fwiw the ML-estimated band gap of Rb7Tb2IBr12 is 5.28 eV
fwiw the ML-estimated band gap of Na2PbP4O12 is 5.23 eV
fwiw the ML-estimated band gap of Ba3Si(SbSe4)2 is 1.26 eV
fwiw the ML-estimated band gap of Sr2CuO2F2 is 2.22 eV
fwiw the ML-estimated band gap of BiBaVO5 is 2.89 eV
fwiw the ML-estimated band gap of MgLaVO5 is 3.22 eV
fwiw the ML-estimated band gap of Tb2NCl3 is 3.85 eV